Surrogate-model predictions

the Ir3Ge7(100) (Im-3m)/TbHg(100) (Pm-3m) interface was studied in ML-estimated r2SCAN+rVV10, where its work of separation equals 3.3 J m⁻².
the LaRh2(111) (Fd-3m)/MoP(10-11) (P-6m2) interface was studied in ML-estimated r2SCAN+rVV10, where its work of separation equals 2.85 J m⁻².
Within ML-estimated r2SCAN+rVV10, the SrAs(10-10) (P-62m)/InAs(110) (F-43m) interface is found to have a work of separation of 0.96 J m⁻².
Fd-3m SrPd2(100) on Fm-3m KH(100) was studied in ML-estimated r2SCAN+rVV10 (remark: this method failed a lab check: work of separation), where its work of separation equals 1.12 J m⁻².
the InTe(111) (Fm-3m)/Ir(100) (Fm-3m) interface was studied in ML-estimated r2SCAN+rVV10, where its work of separation equals 2.87 J m⁻².
Within ML-estimated r2SCAN+rVV10, the Mo3B2(201) (P4/mbm)/Lu2O3(110) (Ia-3) interface (remark: this method failed a lab check: work of separation) is found to have a work of separation of 1.5 J m⁻².
Within ML-estimated r2SCAN+rVV10, the Ta5B6(010) (Cmmm)/CdSe(11-20) (P6_3mc) interface (remark: this method failed a lab check: work of separation) is found to have a work of separation of 1.23 J m⁻².
P-6m2 NbN(10-10) on Pm-3m TmIn3(110) was studied in ML-estimated r2SCAN+rVV10, where its work of separation equals 1.94 J m⁻².
Within ML-estimated r2SCAN+rVV10, the Tb(0001) (P6_3/mmc)/Ho2O2Se(01-11) (P-3m1) interface (remark: this method failed a lab check: work of separation) is found to have a work of separation of 2.17 J m⁻².
the Ti-terminated Ti2AlN(0001)/Al(001) interface was studied in ML-estimated r2SCAN+rVV10 (remark: this method has passed no lab check, and failed one on pairs that react), where its work of separation equals 4.11 J m⁻².
the TlInS2(0001) (P6_3/mmc)/BaS3(101) (P-42_1m) interface was studied in ML-estimated r2SCAN+rVV10, where its work of separation equals 0.39 J m⁻².
I41/amd YSi2(001) on Fm-3m TaC(100) was studied in ML-estimated r2SCAN+rVV10, where its work of separation equals 1.46 J m⁻².
Within ML-estimated r2SCAN+rVV10, the NaBr(100) (Fm-3m)/ZrO2(001) (P4_2/nmc) interface is found to have a work of separation of 0.27 J m⁻².
the Ti6O(10-10) (P-31c)/NbAs(001) (I4_1md) interface was studied in ML-estimated r2SCAN+rVV10, where its work of separation equals 5.53 J m⁻².
Pnma YF3(010) on R-3m AgScO2(01-12) was studied in ML-estimated r2SCAN+rVV10, where its work of separation equals 0.92 J m⁻².
the Pt2Si(112) (I4/mmm)/Ag2SO4(011) (Fddd) interface was studied in ML-estimated r2SCAN+rVV10 (remark: this method failed a lab check: work of separation), where its work of separation equals 1.3 J m⁻².
Within ML-estimated r2SCAN+rVV10, the Au(100) (Fm-3m)/MoO3(100) (Pnma) interface (remark: this method failed a lab check: work of separation) is found to have a work of separation of 0.47 J m⁻².
the Pd(110) (Fm-3m)/Ba3As2O8(0001) (R-3m) interface was studied in ML-estimated r2SCAN+rVV10 (remark: this method failed a lab check: work of separation), where its work of separation equals 0.74 J m⁻².
the NiTe2(0001) (P-3m1)/Hf(0001) (P6_3/mmc) interface was studied in ML-estimated r2SCAN+rVV10, where its work of separation equals 2.51 J m⁻².
the Au(110) (Fm-3m)/BaHfN2(001) (P4/nmm) interface was studied in ML-estimated r2SCAN+rVV10 (remark: this method failed a lab check: work of separation), where its work of separation equals 1.49 J m⁻².
the InVO4(010) (Cmcm)/InGaO3(0001) (P6_3/mmc) interface was studied in ML-estimated r2SCAN+rVV10, where its work of separation equals 1.79 J m⁻².
the LaPb3(110) (Pm-3m)/FeRh(110) (Pm-3m) interface was studied in ML-estimated r2SCAN+rVV10, where its work of separation equals 1.95 J m⁻².
Fe(110) on MgF2(110) (rutile structure) was studied in ML-estimated r2SCAN+rVV10 (remark: this method failed a lab check: a work of adhesion's change between two substrates), where its work of separation equals 0.98 J m⁻².